C8H12N2O3 in P-1, H and C on each other's sites, charge: 0
functional: ML-DFT (r2SCAN)
swap energy ΔE_swap for two nearby atoms: 0.64 eV

BiYO₃ in Pna2₁, Bi_Y + Y_Bi antisite pair, charge: 0
functional: ML-DFT (r2SCAN)
swap energy ΔE_swap for two nearby atoms: 0.87 eV

Ti₃ReTc₂ in P4/mmm, Tc_Re + Re_Tc antisite pair, charge: 0
functional: ML-DFT (r2SCAN)
swap energy ΔE_swap for two nearby atoms: -0.15 eV

SrPd2Al in Pnma, Al and Pd on each other's sites, charge: 0
functional: ML-DFT (r2SCAN)
swap energy ΔE_swap for two nearby atoms: 1.24 eV

LaHfTi₉ in P4/mcc, La_Ti + Ti_La antisite pair, charge: 0
functional: ML-DFT (r2SCAN)
swap energy ΔE_swap for two nearby atoms: 1.17 eV

Nd₂Co₃Al₉ in Cmcm, Al_Co + Co_Al antisite pair, charge: 0
functional: ML-DFT (r2SCAN)
swap energy ΔE_swap for two nearby atoms: 1.12 eV

Ba₄As₃ in I4̄3d, As_Ba + Ba_As antisite pair, charge: 0
functional: ML-r²SCAN+rVV10
swap energy ΔE_swap for two nearby atoms: 4.55 eV

Hf₂InN in P6₃/mmc, In_Hf + Hf_In antisite pair, charge: 0
functional: ML-DFT (r2SCAN)
swap energy ΔE_swap for two nearby atoms: 3.83 eV

NbMnSn in P4/nmm, Nb_Mn + Mn_Nb antisite pair, charge: 0
functional: ML-DFT (r2SCAN)
swap energy ΔE_swap for two nearby atoms: 0.66 eV

La₃NiGaS₇ in P6₃, Ga_Ni + Ni_Ga antisite pair, charge: 0
functional: ML-DFT (r2SCAN)
swap energy ΔE_swap for two nearby atoms: 1.26 eV

As₂O₂S in R3̄m, As_O + O_As antisite pair, charge: 0
functional: ML-r²SCAN+rVV10
swap energy ΔE_swap for two nearby atoms: 3.24 eV

TeMoO₆ in Amm2, Mo_Te + Te_Mo antisite pair, charge: 0
functional: ML-DFT (r2SCAN)
swap energy ΔE_swap for two nearby atoms: 0.09 eV

B(TeO₃)Cl in P2₁/c, B_Te + Te_B antisite pair, charge: 0
functional: ML-r²SCAN+rVV10
swap energy ΔE_swap for two nearby atoms: 2.98 eV

MgTaNbO₆ in P3̄1c, Ta_Mg + Mg_Ta antisite pair, charge: 0
functional: ML-DFT (r2SCAN)
swap energy ΔE_swap for two nearby atoms: 1.32 eV

FeGa₂GeO₆ in P1, Fe_Ga + Ga_Fe antisite pair, charge: 0
functional: ML-r²SCAN+U
swap energy ΔE_swap for two nearby atoms: -0.04 eV

Sr₁₂Nb₇Ag₃Ge in Pmma, Ge_Nb + Nb_Ge antisite pair, charge: 0
functional: ML-DFT (r2SCAN)
swap energy ΔE_swap for two nearby atoms: 0.90 eV

Fe₂Co₃In in P3̄m1, In_Co + Co_In antisite pair, charge: 0
functional: ML-DFT (r2SCAN)
swap energy ΔE_swap for two nearby atoms: 0.99 eV

HfTaSe₄ in C2/m, Hf_Ta + Ta_Hf antisite pair, charge: 0
functional: ML-r²SCAN+rVV10
swap energy ΔE_swap for two nearby atoms: -0.03 eV

La₂NiCu₂ in C2/m, Ni_La + La_Ni antisite pair, charge: 0
functional: ML-DFT (r2SCAN)
swap energy ΔE_swap for two nearby atoms: 3.03 eV

Pd₃In₇ in Im3̄m, In_Pd + Pd_In antisite pair, charge: 0
functional: ML-DFT (r2SCAN)
swap energy ΔE_swap for two nearby atoms: 1.90 eV

Cu₈Zn₂Si in C2/m, Zn_Cu + Cu_Zn antisite pair, charge: 0
functional: ML-DFT (r2SCAN)
swap energy ΔE_swap for two nearby atoms: -0.05 eV

Ru7Tc6 in R-3m, Ru and Tc on each other's sites, charge: 0
functional: ML-DFT (r2SCAN)
swap energy ΔE_swap for two nearby atoms: -0.22 eV

wurtz-stannite Cu₂ZnSiS₄, Si_S + S_Si antisite pair, charge: 0
functional: ML-r²SCAN+rVV10
swap energy ΔE_swap for two nearby atoms: 4.31 eV

ScGa₂Cu₉Si in Cmcm, Ga_Cu + Cu_Ga antisite pair, charge: 0
functional: ML-DFT (r2SCAN)
swap energy ΔE_swap for two nearby atoms: 0.26 eV